Li(110) on TaSi2(11−21) (C40 structure) by ML-r2SCAN+rVV10 (remark: this method failed a lab check) => ideal work of separation 2.1 J m⁻²
Au(001)/NbB(010) stack by ML-r2SCAN+rVV10 (remark: this method failed a lab check) => ideal work of separation 3.7 J m⁻²
Sn(100)/Sn-terminated Zr2SnC(0001) stack by ML-r2SCAN+rVV10 (remark: this method failed a lab check) => ideal work of separation 1.4 J m⁻²
Sn(100)/Ca-terminated CaZrO3(010) stack by ML-r2SCAN+rVV10 (remark: this method failed a lab check) => ideal work of separation 0.7 J m⁻²
Cu(111)/B-terminated ReB2(0001) stack by ML-r2SCAN+rVV10 (remark: this method failed a lab check) => ideal work of separation 2.7 J m⁻²
Ni(001)/B-terminated VB2(0001) stack by ML-r2SCAN+rVV10 (remark: this method failed a lab check) => ideal work of separation 5.0 J m⁻²
Ir(111)/Ni2Si(210) stack by ML-r2SCAN+rVV10 (remark: this method failed a lab check) => ideal work of separation 4.5 J m⁻²
Cu(111)/TiSi(210) stack by ML-r2SCAN+rVV10 (remark: this method failed a lab check) => ideal work of separation 3.0 J m⁻²
Al3Sc(111)/B-terminated NbB2(0001) stack by ML-r2SCAN+rVV10 (remark: this method failed a lab check) => ideal work of separation 3.2 J m⁻²
Cd(0001)/MgF2(100) stack by ML-r2SCAN+rVV10 (remark: this method failed a lab check) => ideal work of separation 0.2 J m⁻²
Ru(0001) on TiB(210) (FeB structure) by ML-r2SCAN+rVV10 (remark: this method failed a lab check) => ideal work of separation 5.0 J m⁻²
Co(0001)/SrF2(111) stack by ML-r2SCAN+rVV10 (remark: this method failed a lab check) => ideal work of separation 0.5 J m⁻²